Machine-learning estimates for materials that may not exist (not first-principles results)

We ran ML-r²SCAN+U on monoclinic Ni₃Ti(PO₄)₄ [#6] and found that its estimated band gap is 0.09 eV.
We ran ML-HSE06 with spin–orbit coupling on the junction between Al₀.₇₅Ga₀.₂₅As₀.₆₂₅Sb₀.₃₇₅ and Al₀.₀₆₂₅Ga₀.₉₃₇₅As₀.₀₆₂₅Sb₀.₉₃₇₅, (001) orientation, at the in-plane lattice constant of InP (remark: this method failed a lab check) and found that its hole barrier from the first layer into the second is -0.79 eV.
When triclinic BaSr₃Ca₃Sn₃Po [#2] is calculated with ML-r²SCAN, the bulk modulus is 28.8 GPa.
We ran ML-r²SCAN on tetragonal Bi₂Mn₂O₃S₂ [#119] and found that its mean lattice thermal conductivity with one isotope of each element at 300 K by the Boltzmann equation in r2SCAN is 2.09 W/(m K).